## In$_{0.5625}$Ga$_{0.4375}$As$_{0.25}$P$_{0.75}$/Mg$_{0.8125}$Zn$_{0.1875}$Se heterojunction, (001) orientation, at the in-plane lattice constant of InP
ML-HSE06 with spin–orbit coupling results
remark: this method failed a lab check
electron barrier from the first layer into the second: 0.63 eV

## Zn$_{0.75}$Hg$_{0.25}$Te/In$_{0.1875}$Al$_{0.25}$Ga$_{0.5625}$Sb heterojunction, (001) orientation, at the in-plane lattice constant of GaSb
ML-HSE06 with spin–orbit coupling results
remark: this method failed a lab check
electron barrier from the first layer into the second: 0.00 eV

## In$_{0.75}$Ga$_{0.25}$As$_{0.8125}$Sb$_{0.1875}$/MgS$_{0.3125}$Se$_{0.4375}$Te$_{0.25}$ heterojunction, (001) orientation, at the in-plane lattice constant of MgS$_{0.875}$Se$_{0.125}$
ML-HSE06 with spin–orbit coupling results
remark: this method failed a lab check
electron barrier from the first layer into the second: 0.97 eV

## Al0.5Ga0.5P/AlAs0.125P0.875 on InP(001)
ML-HSE06 with spin–orbit coupling results
remark: this method failed a lab check
electron barrier from the first layer into the second: -0.07 eV

## GaSb/In0.1875Al0.8125As0.125Sb0.875 on In0.75Al0.25As(001)
ML-HSE06 with spin–orbit coupling results
remark: this method failed a lab check
electron barrier from the first layer into the second: 0.13 eV

## GaSb$_{0.0625}$As$_{0.9375}$/AlSb$_{0.25}$As$_{0.75}$ heterojunction, (001) orientation, at the in-plane lattice constant of In$_{0.5}$Al$_{0.5}$As
ML-HSE06 with spin–orbit coupling results
remark: this method failed a lab check
electron barrier from the first layer into the second: 0.50 eV

## Ge/Al0.5625Ga0.4375As0.75P0.25 on Ge(001)
ML-HSE06 with spin–orbit coupling results
remark: this method failed a lab check
electron barrier from the first layer into the second: 0.08 eV

## InSb/In$_{0.1875}$Ga$_{0.8125}$As$_{0.875}$Sb$_{0.125}$ heterojunction, (110) orientation, at the in-plane lattice constant of GaAs
ML-HSE06 with spin–orbit coupling results
remark: this method failed a lab check
electron barrier from the first layer into the second: 0.40 eV